About these data: all values are estimated by a machine-learned model of the named method and are neither calculated nor measured. Some random noise has been added.

Turning to a single C interstitial and the Zn_Si substitutional defect on neighbouring sites in silicon (remark: all defects neutral), the estimated HSE06 defect-defect binding energy amounts to 1.76 eV.
The predicted pair binding energy for the Be_Si substitutional defect and Ni substituting for Si on neighbouring sites in Si (remark: all defects neutral), using estimated HSE06, is about 0.3 eV.
If you need the pairwise binding energy for interstitial Cu adjacent to the Nb_Ge substitutional defect in germanium (remark: all defects neutral), estimated HSE06 gives 2.3 eV.
The estimated HSE06 prediction for the interstitial trapping energy (energy before capture minus energy after, neutral charge states throughout) of interstitial Pd trapped by the AlV complex in Si is 3.5 eV.
